Surrogate-model predictions

crystal, symmetry, system, method, remark, result
θ-Al2O3, -, Sn_i carrying total charge +2, ML-estimated HSE06, -, migration enthalpy 1.19 eV
bixbyite In2O3, -, Si on In's site next to Y on In's site, estimated HSE06, -, binding energy (positive if they attract) (Si_In(+1) + Y_In(0) → Si_In–Y_In(+1)) 0.19 eV
monoclinic HfO2, -, Cd_Hf-Zr_Hf complex, surrogate HSE06, -, fixed-charge binding energy for Cd_Hf(-2) + Zr_Hf(0) → Cd_Hf–Zr_Hf(-2) 0.07 eV
zinc-blende GaAs, -, oxygen in place of one arsenic atom next to a potassium atom at an interstitial site, estimated HSE06, -, association energy for O_As(-1) + K_i(+1) → O_As–K_i(0) 0.9 eV
silicon, -, "vanadium interstitial migration, 1- charge state", ML-predicted DFT (r2SCAN), -, migration barrier 1.35 eV
B1 MgO, -, "nearest-neighbor pair of an extra, interstitial Fe atom and a F atom occupying an O site", ML-HSE06, -, binding energy for F_O(+1) + Fe_i(0) + 2 e⁻ → F_O–Fe_i(-1) 0.58 eV
C, Fd-3m, B on C's site next to Sb on C's site, ML-estimated HSE06, -, "binding energy, neutral complex from neutral partners 6.23 eV"
cubic BN, -, complex of interstitial Ni and substitutional Cl on the N site at nearest-neighbour separation, ML-HSE06, -, binding energy (positive if they attract) (Cl_N(+1) + Ni_i(0) → Cl_N–Ni_i(+1)) 1.87 eV
2H-AlN, -, nearest-neighbor pair of Re substituting for Al and a B atom occupying an Al site, ML-predicted HSE06, -, defect-pair binding energy for B_Al(0) + Re_Al(-1) → B_Al–Re_Al(-1) 0.39 eV
rutile TiO2, -, F-on-O substitution and a single Zn atom replacing Ti side by side, ML-estimated HSE06, shallow levels aren't counted, E_C − ε(+2/+1) 3.18 eV
4H-SiC, -, Ag on C's site next to a vacancy of C, ML-HSE06, -, binding energy when E_F lies at the valence band's top 1.27 eV
zinc-blende SiGe, -, "Hf_Ge-N_Si complex, an ordered alloy", ML-estimated HSE06, -, pair binding energy at total charge 0 1.02 eV
rutile SnO2, -, H interstitial and Be at a site normally held by Sn side by side, ML-estimated HSE06, -, binding energy (positive if they attract) (Fermi level at the conduction band's bottom) 1.72 eV
α-quartz SiO2, -, substitutional Y on the Si sublattice beside As on the Si site, ML-predicted HSE06, shallow levels aren't counted, location of ε(0/-2) above the valence band edge 5.35 eV
CaF2, Fm-3m, "mobile interstitial In carrying total charge +3, fluorite-type", ML-estimated HSE06, -, activation energy for migration 2.2 eV
monoclinic ZrO2, P21/c, In on the Zr site beside a Hf_Zr substitution, surrogate HSE06, -, energy released by the reaction Hf_Zr(0) + In_Zr(0) → Hf_Zr–In_Zr(0) -0.02 eV